Compound & Functional & φ$_{Bn}$ [eV] \\
\hline
Ta(110) deposited on In$_2$O$_3$(0001) (corundum type) & ML-r2SCAN+rVV10 with HSE06 band edges & -0.74 \\